Surrogate-model predictions

Task: estimate the ML-estimated DFT-HSE06 result for the complex formed by scandium on the aluminum site and an interstitial iron atom (Sc_Al–Fe_i) in θ-Al2O3.
Answer: binding energy (positive if they attract) (Sc_Al(0) + Fe_i(+2) → Sc_Al–Fe_i(+2)) 0.17 eV

Task: estimate the ML-estimated DFT-HSE06 result for the complex formed by fluorine on the nitrogen site and tantalum on the gallium site (FN–TaGa) in hexagonal GaN.
Answer: binding energy (positive if they attract) (Fermi level at the conduction band's bottom) 0.97 eV

Q: What does surrogate DFT-HSE06 give for the complex formed by silver on the silicon site and chlorine on the carbon site (AgSi–ClC) in 4H-SiC?
A: The binding energy (positive if they attract) (between neutral defects) is 6.05 eV.

Task: estimate the surrogate DFT-HSE06 result for the complex formed by silver on the hafnium site and yttrium on the hafnium site (AgHf–YHf) in m-HfO2.
Answer: binding energy (positive if they attract) (between neutral defects) 0.86 eV